Estimates, from a fitted model

ML-estimated energy gap [eV]:
K6ZnTe4 = 2.7
InZn3P3 = 1.1
Cs2Hg3Te4 = 1.8
Li0.8Zr0.2TbSe2 = 1.7
Ba2YVO6 = 2.7
Re6O11F2 = 1.1
Al0.2In0.8N = 1.6
TlCrO2 = 1.5